Surrogate-model predictions

With surrogate r²SCAN+rVV10, we obtain for Pnnm Pd2B(010) on Im-3m Ta(100) an interfacial work of separation of 4.4 J m⁻². Calculations on tetragonal Ta2Si(112) deposited on cubic Al(100) with surrogate r²SCAN+rVV10 yield an interfacial work of separation of 3.3 J m⁻². With surrogate r²SCAN+rVV10, we obtain for I4/mmm MoSi2(110) on Im-3m Na(111) an interfacial work of separation of 1.2 J m⁻². Calculations on tetragonal Co2B(101) deposited on tetragonal Ta3B2(100) with surrogate r²SCAN+rVV10 yield an interfacial work of separation of 4.8 J m⁻². Calculations on tetragonal GeO2(100) deposited on tetragonal Rb2HgO2(101) with surrogate r²SCAN+rVV10 yield an interfacial work of separation of 0.3 J m⁻². With surrogate r²SCAN+rVV10, we obtain for hexagonal LaCu2(10-11) deposited on tetragonal SmSF(001) (remark: this method failed a lab check: work of separation) an interfacial work of separation of 1.5 J m⁻². With surrogate r²SCAN+rVV10, we obtain for hexagonal La(0001) deposited on rhombohedral TlBiTe2(0001) (remark: this method failed a lab check: work of separation) an interfacial work of separation of 1.5 J m⁻². Calculations on P4/mmm TaRu(111) on Cmcm ScSi(010) with surrogate r²SCAN+rVV10 yield an interfacial work of separation of 3.7 J m⁻². With surrogate r²SCAN+rVV10, we obtain for orthorhombic FeP2(010) deposited on SiC(110) (F-43m) an interfacial work of separation of 2.4 J m⁻². With surrogate r²SCAN+rVV10, we obtain for tetragonal NbIr(101) deposited on tetragonal BaCu2O2(001) (remark: this method failed a lab check: work of separation) an interfacial work of separation of 2.3 J m⁻². With surrogate r²SCAN+rVV10, we obtain for orthorhombic CaSnO3(001) deposited on tetragonal ZnSnP2(100) an interfacial work of separation of 1 J m⁻². With surrogate r²SCAN+rVV10, we obtain for orthorhombic BaZnOS(010) deposited on tetragonal Cu2CdGeTe4(001) an interfacial work of separation of 0.6 J m⁻².